Surrogate-model predictions

I4/mcm Cr₅B₃ (112) grown on R3̄ Pd₂₀Te₇ (011̄2) by ML-estimated r2SCAN+rVV10 -> work of separation per unit area 3.35 J/m^2
Pmc2₁ AlGaN₂ (100) [wurtzite (11-20)] grown on Fm3̄m Li₂O (111) by ML-estimated r2SCAN+rVV10 -> work of separation per unit area 1.33 J/m^2
Fm3̄m LaH₂ (111) grown on Pnma Pt₂Ge₃ (001) by ML-estimated r2SCAN+rVV10 -> work of separation per unit area 2 J/m^2
P6₃/mmc Re (101̄1) grown on P6₃/mmc PtSb (101̄0) by ML-estimated r2SCAN+rVV10 -> work of separation per unit area 2.88 J/m^2
Im3̄m Mo (111) grown on P6/mmm AlB₂ (0001) by ML-estimated r2SCAN+rVV10 -> work of separation per unit area 4.25 J/m^2
P6/mmm ScB₂ (101̄1) grown on C2/c Y₂SiO₅ (101̄) by ML-estimated r2SCAN+rVV10 (remark: this method failed a lab check: work of separation) -> work of separation per unit area 1.62 J/m^2
P6₃/mcm Y₅Ge₃ (101̄0) grown on P4/mbm Hf₃Si₂ (110) by ML-estimated r2SCAN+rVV10 -> work of separation per unit area 3.16 J/m^2
Im-3m Ta(111) on P21/m Zn3Mo2O9(001) by ML-estimated r2SCAN+rVV10 (remark: this method failed a lab check: work of separation) -> work of separation per unit area 3.05 J/m^2
Pb (001) on top of V-terminated V₃Si (001) by ML-estimated r2SCAN+rVV10 (remark: this method has passed no lab check, and failed one on pairs that react) -> interface separation energy 2.03 J/m^2
R3̄m PdCoO₂ (0001) grown on Pm3̄m FeCo (110) by ML-estimated r2SCAN+rVV10 -> work of separation per unit area 4.78 J/m^2
Im3̄m Ta (110) grown on F4̄3m BP (110) by ML-estimated r2SCAN+rVV10 (remark: this method failed a lab check: work of separation) -> work of separation per unit area 4.51 J/m^2
P4/mmm CoPt (100) grown on Pm3̄m LuPd (111) by ML-estimated r2SCAN+rVV10 -> work of separation per unit area 3.99 J/m^2
R-3m CuAlO2(01-12) on Fddd Ag2SeO4(011) by ML-estimated r2SCAN+rVV10 -> work of separation per unit area 1.1 J/m^2
Pm3̄m LaPb₃ (110) grown on Pnma SrHfO₃ (001) by ML-estimated r2SCAN+rVV10 (remark: this method failed a lab check: work of separation) -> work of separation per unit area 1.09 J/m^2
P4₁2₁2 TeO₂ (100) grown on R3̄m LaCuO₂ (011̄2) by ML-estimated r2SCAN+rVV10 -> work of separation per unit area 0.64 J/m^2
R3̄m CdCN₂ (011̄2) grown on P4̄m2 Si₃Ge (110) [diamond structure (100)] by ML-estimated r2SCAN+rVV10 -> work of separation per unit area 1.32 J/m^2
P6₃/mmc Ti (0001) grown on P6₃mc InN (101̄0) by ML-estimated r2SCAN+rVV10 (remark: this method failed a lab check: work of separation) -> work of separation per unit area 4.11 J/m^2
Pm-3m ZrRh3(110) on P6/mmm YSi2(10-11) by ML-estimated r2SCAN+rVV10 -> work of separation per unit area 4.36 J/m^2
Fm3̄m Ni (111) grown on P3̄m1 MgCl₂ (0001) by ML-estimated r2SCAN+rVV10 (remark: this method failed a lab check: work of separation) -> work of separation per unit area 0.32 J/m^2
P4₂/mnm IrO₂ (110) grown on P4/nmm Ta₂Se (001) by ML-estimated r2SCAN+rVV10 -> work of separation per unit area 0.69 J/m^2
R3̄m PdCoO₂ (011̄2) grown on C2/m BaBiO₃ (101̄) by ML-estimated r2SCAN+rVV10 (remark: this method failed a lab check: work of separation) -> work of separation per unit area 1.53 J/m^2
I4₁/amd YSi₂ (001) grown on Pnnm OsSb₂ (010) by ML-estimated r2SCAN+rVV10 (remark: this method failed a lab check: work of separation) -> work of separation per unit area 1.73 J/m^2
Pm-3m HfRu(110) on Fm-3m Li2O(111) by ML-estimated r2SCAN+rVV10 (remark: this method failed a lab check: work of separation) -> work of separation per unit area 1.11 J/m^2
Ce (001) on top of ZrSi (210) by ML-estimated r2SCAN+rVV10 (remark: this method has passed no lab check, and failed one on pairs that react) -> interface separation energy 2.32 J/m^2